Formula; Space group; System; Method; Remark; Result
Zn2InTaN4; Pbca; N vacancy; an ML model of the study of a defect (r2SCAN, against HSE06's band edges); further charges may be stable; ΔHf of the defect at EF = E_VBM + Eg/2 in its most favorable growth limit 1.54 eV
AlIr/amorphous HfO₂ stack, interfacial oxygen 2 nm⁻²; -; -; ML-r²SCAN; "a learned potential made the glass; this method failed a lab check"; Φm,eff 4.33 eV
monoclinic RbY₃Zr₂O₉; P2₁/m, no. 11; at 300 K; ML-r²SCAN; -; isotopically pure lattice thermal conductivity 4.6 W/m·K
Sc3Si5 on GaAs(110); -; -; ML-r²SCAN; -; interfacial energy 0.17 J/m²
monoclinic ordered GeSe₀.₅S₀.₅ (103); P2₁/m, no. 11; from the bulk band edges; ML-HSE; -; E_vac − E_VBM 5.36 eV
junction between AlP₀.₂₅Sb₀.₇₅ and GaAs₀.₈₇₅Sb₀.₁₂₅, (110) orientation, at the in-plane lattice constant of InP; -; -; ML-HSE06 with spin–orbit coupling; this method failed a lab check; valence band step from GaAs₀.₈₇₅Sb₀.₁₂₅ to AlP₀.₂₅Sb₀.₇₅ -0.05 eV
monoclinic C₁₅H₂₀As₂O₂; C2/m, no. 12; -; ML-r2SCAN+rVV10; -; effective mass of holes 7.4 m_e
amorphous ZrAlHfON (18.5 at.% Zr, 13.2 at.% Al, 12.4 at.% Hf, 4.5 at.% O and 51.4 at.% N); -; -; ML-r2SCAN with HSE06's shift; "a learned potential made the glass; this method failed a lab check"; estimated optical band gap (Tauc) 2.87 eV